According to ML-r2SCAN on a learned potential's paths, Cu migration by the vacancy mechanism in Cu3Al (space group Fm-3m) (path: the easiest) has a migration barrier of 0.57 eV.

At the ML-HSE06 on a learned potential's paths level, Sr diffusing interstitially in strontium dialuminate (SrAl₄O₇) (space group C2/c) (ion charge: 2, path: the easiest) shows a migration barrier of 1.18 eV.

According to ML-r2SCAN+rVV10 on a learned potential's paths, vacancy-mediated Si self-diffusion in Si₁₉Te₈ (space group R3c) (ion charge: 1, path: the easiest) has a migration barrier of 0.73 eV.

According to ML-r2SCAN+rVV10 on a learned potential's paths, vacancy-mediated O self-diffusion in cupric oxide (CuO) (space group P4/nmm) (path: the easiest) has a migration barrier of 1.13 eV.